Calculated results with some random noise added

corundum (Al2O3), oxygen vacancy beside substitutional magnesium on the aluminum sublattice
functional: approximate HSE06
pair binding energy for a Fermi level at the conduction band's bottom: -0.04 eV

cubic Sc2O3, first-neighbour pair formed by Si on the Sc sublattice and the V_Sc defect
functional: approximate HSE06
stabilization energy of the pair in Si_Sc(-1) + v_Sc(-3) → Si_Sc–v_Sc(-4): -0.24 eV